Estimated by a model fitted to DFT

With estimated HSE06, we obtain for the Ba_Si-Ge_Si complex in β-Si3N4 (remark: shallow levels aren't counted) a transition level above valence band (0/-1) of 1.91 eV. Calculations on a complex of Cr in place of one Si atom and an extra, interstitial Fe atom in 4H-SiC with ML-estimated HSE06 yield a binding energy of the pair in charge state +2 of 0.62 eV. Calculations on Be on Cd's site next to W on Cd's site in zinc-blende CdTe (space group F-43m) with ML-predicted HSE06 yield a binding energy (positive if they attract) (Be_Cd(0) + W_Cd(+2) → Be_Cd–W_Cd(+2)) of 0.07 eV. With ML-r2SCAN, we obtain for P_O + V_O complex in charge state +1 in Al2O3 (corundum) a hopping barrier for long-range diffusion of 2.74 eV.